InxGa1−xAs (x = 0.5)/CdSe, coherently strained to (001)-oriented In0.0625Al0.4375Ga0.5As0.5Sb0.5 | ML-HSE06+SOC (remark: this method failed a lab check) | VBO (In0.5Ga0.5As − CdSe): 0.74 eV